Estimated by a model fitted to DFT

With ML-predicted r²SCAN+rVV10, we obtain for Pm-3m LaZn(110) on Im-3m V(110) an ideal work of separation (W_sep) of 3 J m⁻². With ML-predicted r²SCAN+rVV10, we obtain for a hexagonal ZnS(0001)B/rhombohedral TlSbTe2(0001) stack an ideal work of separation (W_sep) of 0.3 J m⁻². With ML-predicted r²SCAN+rVV10, we obtain for Pnma PtSi(100) on Pnma Co2Si(001) an ideal work of separation (W_sep) of 3.8 J m⁻². Calculations on an orthorhombic Ag2BaSnSe4(010)/orthorhombic InPO4(010) stack with ML-predicted r²SCAN+rVV10 yield an ideal work of separation (W_sep) of 0.5 J m⁻².